Q: What does ML-r2SCAN + spin-orbit coupling give for InCa3As3 (space group Pnma, orthorhombic)?
A: The conduction spin splitting is 0 meV.